## C13H16O4S2 (P21)
ML-r²SCAN+rVV10 results
m_e*: 7.8 m_e

## Pm-3m ZrRu(100) on Pmc21 AlInN2(010) [wurtzite (10-10)], fit 2
ML-r²SCAN+rVV10 results
remark: this method failed a lab check
work of separation: 3.21 J/m²

## a-Al–Mg–Si–B–O (22.2 at.% Al, 11.1 at.% Mg, 5.7 at.% Si, 2.1 at.% B and 58.9 at.% O)
ML-r2SCAN results
remark: a learned potential made the glass
dielectric constant κ (static): 7.8

## MgBe3Se4 (#215), Se-on-Be antisite defect
ML-r²SCAN with HSE06 band edges results
remark: further charges may be stable
acceptor ionization energy (-1/0): 2.20 eV